Estimated by a model fitted to DFT

[surrogate HSE06] HfZrO4 (space group Pc), +5 state of interstitial N, ordered ferroelectric: activation energy for migration = 1.22 eV
[surrogate HSE06] 4H-SiC, nearest-neighbor pair of an extra, interstitial N atom and Cl replacing a C atom (remark: shallow levels aren't counted): thermodynamic charge transition level (+1/0) from the valence band = 2.46 eV